Surrogate-model predictions

Formula  Space group  Case  Functional  Remark  Result
m-HfO2  -  Cu_{i}-N_{i} associate  surrogate DFT-HSE06  shallow levels aren't counted  (3+/2+) charge transition level above the VBM 1.9 eV
rhombohedral LaAlO3  -  Cu hopping between interstitial positions, charge state 0  ML-DFT-r2SCAN  -  migration barrier 1.05 eV
beta-Ga2O3  -  V_{Ga}-Li_{i} associate  ML-estimated DFT-HSE06  -  association energy for V_{Ga}^0 + Li_{i}^+ -> (V_{Ga}-Li_{i})^+ (energy released on pairing) 1.5 eV
indium phosphide (InP)  -  Li_{In}-V_{In} associate  estimated DFT-HSE06  shallow levels aren't counted  (3-/4-) charge transition level above the VBM 1.3 eV
corundum (Al2O3)  -  Ag_{Al}-Si_{Al} associate  estimated DFT-HSE06  -  association energy for neutral defects (energy released on pairing) 7.14 eV
magnesium oxide (MgO)  -  Be_{i}-N_{i} associate  surrogate DFT-HSE06  -  association energy for Be_{i}^0 + N_{i}^- -> (Be_{i}-N_{i})^- (energy released on pairing) 1.03 eV
β-Si3N4  -  B_{Si}-Li_{Si} associate  surrogate DFT-HSE06  shallow levels aren't counted  (+/0) charge transition level above the VBM 0.32 eV
wurtzite BeO  P63mc  Ti on Be's site next to a vacancy of Be  ML-predicted DFT-HSE06  shallow levels aren't counted  (+/0) charge transition level above the VBM 1.25 eV
4H-SiC  -  V_{Si}-Na_{i} associate  ML-DFT-HSE06  -  association energy for V_{Si}^4- + Na_{i}^+ -> (V_{Si}-Na_{i})^3- (energy released on pairing) 3.96 eV
indium gallium zinc oxide (InGaZnO4)  P2/m  Ge_{In}-Lu_{In} associate, chemically ordered alloy  ML-estimated DFT-HSE06  -  association energy for Ge_{In}^+ + Lu_{In}^0 -> (Ge_{In}-Lu_{In})^+ (energy released on pairing) 0.08 eV
zinc telluride (ZnTe)  -  Mo hopping between interstitial positions, charge state +1  ML-estimated DFT-r2SCAN  -  migration barrier 0.93 eV
bixbyite In2O3  Ia-3  Mo_{In}-P_{O} associate  estimated DFT-HSE06  shallow levels aren't counted  (2+/+) charge transition level above the VBM 2.18 eV